Surrogate-model predictions for materials that may not exist (not simulated directly).

| Compound | Method | Remark | Mean coordination |
|---|---|---|---|
| Mo0.54Ta0.34B0.12 glass | ML-r2SCAN | a learned potential made the glass | 12.5 |